These calculated values have been blurred a little, so none is exact

alpha-quartz SiO2, copper atom at an interstitial site beside sulfur at an oxygen site / approximate HSE06 (remark: the host may rearrange around S_O–Cu_i(-1); the host may rearrange around Cu_i(-1)) / pair binding energy for a Fermi level at the conduction band's bottom: 0.72 eV
diamond cubic Si, Sb substituting for Si beside Au on the Si site / approximate HSE06 / binding energy evaluated at the conduction band's bottom: 0.95 eV